Estimates only: a machine-learned model predicted what each named method would give, and no value below is a calculation or measurement. Some random noise has been added.

For the impurity-modified work of separation for the Ni(001)/PdCoO2(01-12) interface with 9.4 O atoms per square nanometre (remark: this method has passed no lab check, and failed one on pairs that react), the surrogate r2SCAN+rVV10 value is about 1.9 J m-2.
The dopant segregation energy obtained with surrogate r2SCAN for the Cl_i defect at an interface site in the NiAs (NiAs type)/SiGe(100) stack (remark: an idealized interface) is -3.4 eV.
Entry for a substitutional Re dopant paired with interstitial F (Re_{Si}–F_{i}) in elemental silicon: surrogate HSE06 pair binding energy for neutral pair from neutral constituents (energy cost of separating the pair) = 1.0 eV.
Surrogate HSE06 binding energy of the complex for neutral pair from neutral constituents (energy released on pairing) for H on O's site next to Mn on Sn's site in alpha-SnO (P4/nmm): about 1.0 eV.
The surrogate HSE06 data give the interstitial trapping energy (energy before capture minus energy after, neutral charge states throughout) for one Mn atom in an interstitial position held at the As4V complex in Si-I as 1.66 eV.
Going by surrogate r2SCAN+rVV10, the relaxed separation energy per unit area for W(110) bonded to TiN(001) with 1/3 ML of B in between (remark: this method has passed no lab check, and failed one on pairs that react) should be about 3.0 J m-2.
If you need the minimum segregation energy (interface minus semiconductor interior, at the most favourable site) for one Pd atom in an interstitial position in the interfacial region of NiSi/SiGe(110) (remark: an idealized interface), surrogate r2SCAN gives -1.8 eV.
At the surrogate HSE06 level, the E_bind (positive if bound) for neutral pair from neutral constituents for the gold-vacancy pair (Au_Sr–v_O) in antiferrodistortive SrTiO3 is 3.3 eV.
We consider a film of Tl(0001) on Al-terminated AlB2(0001) with 0.43 ML of F at the interface (remark: not checked against measurements), for which the surrogate r2SCAN relaxed film-substrate work of separation is 0.54 J m-2.
Our surrogate r2SCAN estimate of the minimum segregation energy (interface minus semiconductor interior, at the most favourable site) for the Ag_i defect at the interface of La on SiGe(100) (remark: an idealized interface) is -2.71 eV.
Going by surrogate HSE06, the Eb for neutral pair from neutral constituents (> 0 is attractive) for a sodium–sulfur defect pair (Na_Si–S_Si) in diamond cubic Si (Fd-3m) should be about 2.8 eV.
For the relaxed work of separation of Fe(110) in contact with ZnF2(110) across an interface containing H at an areal density of 12.1 nm^-2 (remark: this method failed a lab check: a work of adhesion's change between two substrates), surrogate r2SCAN+rVV10 yields 1.03 J m-2.
Surrogate r2SCAN | a substitutional Se atom at the Rh2P/SiGe(110) interface (remark: an idealized interface) | segregation energy (energy change on moving the dopant from inside the semiconductor to its most stable interface site) | about -2.2 eV
For a system consisting of the Zr-S pair (Zr_La–Sᵢ) in hexagonal La₂O₃, the surrogate HSE06 pair binding energy (energy released on pairing) for neutral defects is 4.28 eV.
Estimated neutral-state binding energy for the As_S substitutional defect adjacent to the Ru adatom in 1L WS2 (surrogate HSE06): 2.5 eV.
Estimated pairing energy (isolated defects minus complex) for neutral defects for the Bi–Sb complex (BiGa–SbGa) in GaAs (gallium arsenide) (surrogate HSE06): 0.37 eV.
When interstitial Co next to interstitial O in diamond cubic Si (Fd-3m) is treated with surrogate HSE06, the binding energy (positive if they attract) (between neutral defects) is 0.1 eV.
Estimated impurity-modified work of separation for Ag(001) on IrO2(101) with 10.2 atoms of H per square nanometre where the two meet (remark: this method has passed no lab check, and failed one on pairs that react) (surrogate r2SCAN+rVV10): about 1.2 J m-2.
